Estimated by a model fitted to DFT

| formula | theory | remark | result |
|---|---|---|---|
| Pnma PtSi(100) on Pm-3m Pd3Sn(100) | surrogate r²SCAN+rVV10 | - | work of separation (WoS) 3.65 J m-2 |
| YB$_{6}$(111) (calcium hexaboride structure)/Zr(0001) interface | surrogate r²SCAN+rVV10 | this method has passed no lab check, and failed one on pairs that react | interfacial cleavage energy 3.3 J m-2 |
| Pnma LaInO3(001) on Fd-3m ZnGa2O4(110) | surrogate r²SCAN+rVV10 | - | work of separation (WoS) 2.43 J m-2 |
| Pbcn V2C(010) on P-6m2 GaSe(0001) | surrogate r²SCAN+rVV10 | this method failed a lab check: work of separation | work of separation (WoS) 1.21 J m-2 |
| Pnma PtGe(001) on P-3m1 Zr5Te6(10-10) | surrogate r²SCAN+rVV10 | - | work of separation (WoS) 1.2 J m-2 |
| I4/mmm ZrAl3(001) on P63/mmc TaS2(0001) | surrogate r²SCAN+rVV10 | - | work of separation (WoS) 1.62 J m-2 |
| Pm-3m TlCl(110) on I-4 BAsO4(100) | surrogate r²SCAN+rVV10 | - | work of separation (WoS) 0.23 J m-2 |